{"formula": "orthorhombic AlVO4", "sg": "Cmmm", "xc": "ML-r2SCAN shifted to the HSE06 gap", "refractive index at 589 nm (along c)": 2.9}
{"formula": "NaIrSe2", "sg": "P-3m1", "xc": "ML-r2SCAN+rVV10 shifted to the HSE06 gap", "refractive index at 589 nm (along c)": 3.1}
{"formula": "monoclinic TlCoB7As7O30", "sg": "Pc", "xc": "ML-r2SCAN shifted to the HSE06 gap", "refractive index at 589 nm (along c)": 1.8}
{"formula": "hexagonal ScIn5S9", "sg": "P6_3cm", "xc": "ML-r2SCAN shifted to the HSE06 gap", "refractive index at 589 nm (along c)": 2.9}
{"formula": "orthorhombic SrTm2Se4", "sg": "Pnma", "xc": "ML-r2SCAN+rVV10 shifted to the HSE06 gap", "refractive index at 589 nm (along c)": 2.7}
{"formula": "orthorhombic MgCr2O4", "sg": "Pnma", "xc": "ML-r2SCAN+U shifted to the HSE06 gap", "refractive index at 589 nm (along c)": 2.1}
{"formula": "tetragonal Cs3Hg2Br2F5", "sg": "I4/mmm", "xc": "ML-r2SCAN+rVV10 shifted to the HSE06 gap", "refractive index at 589 nm (along c)": 1.9}
{"formula": "tetragonal Rb2PoCl5F", "sg": "I4mm", "xc": "ML-r2SCAN+rVV10 shifted to the HSE06 gap", "refractive index at 589 nm (along c)": 1.9}
{"formula": "orthorhombic CsCaInI6", "sg": "Imma", "xc": "ML-r2SCAN shifted to the HSE06 gap", "refractive index at 589 nm (along c)": 2.2}
{"formula": "tetragonal SrSe2O5", "sg": "I-4", "xc": "ML-r2SCAN+U shifted to the HSE06 gap", "refractive index at 589 nm (along c)": 1.8}
{"formula": "Rb3W2Br9", "sg": "P63/mmc", "xc": "ML-r2SCAN+U+rVV10 shifted to the HSE06 gap", "refractive index at 589 nm (along c)": 2.1}
{"formula": "monoclinic Sc3GaO6", "sg": "C2/c", "xc": "ML-r2SCAN shifted to the HSE06 gap", "refractive index at 589 nm (along c)": 2.0}
{"formula": "tetragonal LiLaCu2F8", "sg": "I422", "xc": "ML-r2SCAN shifted to the HSE06 gap", "refractive index at 589 nm (along c)": 1.5}
{"formula": "orthorhombic Hf3Te2Se4", "sg": "Pmmn", "xc": "ML-r2SCAN+rVV10 shifted to the HSE06 gap", "refractive index at 589 nm (along c)": 3.7}
{"formula": "monoclinic C2HCl5", "sg": "P2_1/c", "xc": "ML-r2SCAN+rVV10 shifted to the HSE06 gap", "refractive index at 589 nm (along c)": 1.7}
{"formula": "tetragonal Cs2CaF4", "sg": "P4/mmm", "xc": "ML-r2SCAN shifted to the HSE06 gap", "refractive index at 589 nm (along c)": 1.5}
{"formula": "monoclinic Pb2GdSbO6", "sg": "C2/m", "xc": "ML-r2SCAN shifted to the HSE06 gap", "refractive index at 589 nm (along c)": 2.3}
{"formula": "orthorhombic Ba3(CO3)Cl4", "sg": "Pnma", "xc": "ML-r2SCAN shifted to the HSE06 gap", "refractive index at 589 nm (along c)": 1.7}
{"formula": "Cs3La2BiSe6", "sg": "C2/m", "xc": "ML-r2SCAN+rVV10 shifted to the HSE06 gap", "refractive index at 589 nm (along c)": 2.5}
{"formula": "RbNbTa2O8", "sg": "Pnma", "xc": "ML-r2SCAN shifted to the HSE06 gap", "refractive index at 589 nm (along c)": 2.0}
{"formula": "orthorhombic BaMnS2", "sg": "Pnma", "xc": "ML-r2SCAN+rVV10 shifted to the HSE06 gap", "refractive index at 589 nm (along c)": 2.4}
{"formula": "tetragonal KBaUS4", "sg": "I4mm", "xc": "ML-r2SCAN+rVV10 shifted to the HSE06 gap", "refractive index at 589 nm (along c)": 2.6}
{"formula": "orthorhombic NbP2F5", "sg": "Imm2", "xc": "ML-r2SCAN+rVV10 shifted to the HSE06 gap", "refractive index at 589 nm (along c)": 1.9}
{"formula": "orthorhombic MgGa2SnO6", "sg": "Pna2_1", "xc": "ML-r2SCAN shifted to the HSE06 gap", "refractive index at 589 nm (along c)": 1.9}